Predictions of a model fitted to DFT (not first-principles results)

Ni(001) on MgCO3(10−14) (calcite structure) by ML-r2SCAN+rVV10 (remark: this method failed a lab check) => ideal work of separation (W_sep) 0.73 J m⁻²
SrSi₂B₂O₈ in #2 by ML-r2SCAN+rVV10 => predicted E_g 6.83 eV
a-Ti₂₄Sb₂₉As₅Se₄₂ by ML-r2SCAN+rVV10 (remark: a learned potential made the glass) => E_form -0.53 eV per atom
amorphous 70.9B₂O₃-29.1WO₃ (mol%) by ML-r2SCAN+rVV10 (remark: a learned potential made the glass) => E_form -2.43 eV per atom
a-Ge₁₅B₁₂N₄₆H₂₇ (mass density 2.051 g cm⁻³) by ML-r2SCAN+rVV10 (remark: a learned potential made the glass) => Young's modulus of elasticity 94 GPa
amorphous 80.2SiO₂-15.6B₂O₃-4.2Ga₂O₃ (mol%) by ML-r2SCAN with HSE06's shift (remark: a learned potential made the glass; this method failed a lab check) => predicted E_g (Tauc) 6.95 eV
tetragonal AgGaS₂ (101) with an antiperovskite Ti₃AlN (100) overlayer by ML-r2SCAN+rVV10 (remark: this method failed a lab check) => separation work 2.15 J m⁻²
Al₀.₇₅Ga₀.₂₅As₀.₂₅Sb₀.₇₅/In₀.₀₆₂₅Al₀.₉₃₇₅As heterostructure (substrate: GaP(110)) by ML-HSE06 + SOC (remark: this method failed a lab check) => valence band step from In₀.₀₆₂₅Al₀.₉₃₇₅As to Al₀.₇₅Ga₀.₂₅As₀.₂₅Sb₀.₇₅ 1.15 eV
Mg₃SbP in #73, point defect C_P by ML-HSE (remark: further charges may be stable) => charge-state transition level (-/0) referenced to the VBM 0.20 eV
tantalum niobium oxide (Ta₆Nb₄O₇) in #123 by ML-r²SCAN => shear modulus G 125 GPa
single-layer WS₂–a-LaLuO₃ interface by ML-r2SCAN with hybrid band edges (remark: a learned potential made the glass; this method failed a lab check) => conduction band discontinuity (LaLuO₃ relative to WS₂) 3.34 eV
amorphous 56.2Ta₂O₅-34.3La₂O₃-9.5GeO₂ (mol%) by ML-r2SCAN with HSE06's shift (remark: a learned potential made the glass; this method failed a lab check) => predicted E_g (Tauc) 4.99 eV
I4/mcm Mo5Si3(110) on Fm-3m Cu(110), fit 3 by ML-r2SCAN+rVV10 (remark: this method failed a lab check) => separation work 3.80 J m⁻²
holmium yttrium oxide (HoY₇O₁₂) in #24, vacancy-mediated Y self-diffusion, ion charge: 2, path: the easiest by ML-r2SCAN on a learned potential's paths => activation barrier for hopping 2.45 eV
V₂CO in #166, (0001) surface by ML-RPBE => E_ads(N) from RPBE -0.69 eV
KNaNdSbO5 in P4/nmm by ML-r²SCAN => effective mass of electrons 0.49 mₑ
Tm21In4As9Se2S22 in Pmm2 by ML-DD-RSH-CAM (remark: 4f levels left out) => predicted E_g 1.21 eV
KIn₉Co₄Tc₄W₂ in #6, (101) surface by ML-r²SCAN => surface energy per unit area 0.75 J m⁻²
BiLa7O12 in Pnna, Bi and La on each other's sites, charge: 0 by ML-r²SCAN => antisite pair formation energy (nearby sites) 0.71 eV
Zr-Rh-Ag compound Zr₅Rh₄Ag in #123 by ML-r²SCAN => shear modulus G 30.7 GPa
CuZn(110) on ZrO2-ended BaZrO3(001) (cubic perovskite structure) by ML-r2SCAN+rVV10 (remark: this method failed a lab check) => ideal work of separation (W_sep) 0.97 J m⁻²
BeSi₄O₉ in #37 by ML-r²SCAN (remark: without LO-TO splitting) => highest-frequency Γ mode without LO–TO splitting 1274 cm^-1
Ge₂InC in #194, vacancy-mediated C self-diffusion, path: the easiest by ML-r2SCAN on a learned potential's paths => activation barrier for hopping 2.46 eV
W-Li-Pd compound WLiPd₁₄ in #123 by ML-r²SCAN => Drude plasma energy ħΩ_p 3.73 eV
RbCuSe in P63/mmc, (0001) surface, from the bulk band edges by ML-HSE => ionization energy 1.72 eV
WGe₂/GaAs (110) interface by ML-r²SCAN => energy per unit interface area 1.26 J m⁻²
Pt₂Ge/N-terminated diamond (001) interface by ML-r²SCAN => energy per unit interface area 3.87 J m⁻²
Ag5Zn2GeB2 in P4/mbm by ML-r²SCAN => Drude plasma energy ħΩ_p 4.90 eV
Zn-In-Bi compound ZnIn₁₂Bi₃ in #123 by ML-r²SCAN => electrical resistivity at 300 K 37.4 μΩ-cm
a-Si₀.₆₈B₀.₂₁Al₀.₁₁O₀.₈₈₂N₀.₆₃₉ by ML-r2SCAN+rVV10 (remark: a learned potential made the glass) => Young's modulus of elasticity 128 GPa
cesium tantalum chloride (Cs₃TaCl₇) in #127 by ML-r2SCAN+rVV10 => effective mass of electrons 4.9 mₑ
calcium indium oxide (CaIn₂O₄) in #227, point defect Li_Ca by ML-r2SCAN with HSE06 band edges (remark: further charges may be stable) => charge-state transition level (-/0) referenced to the VBM 1.13 eV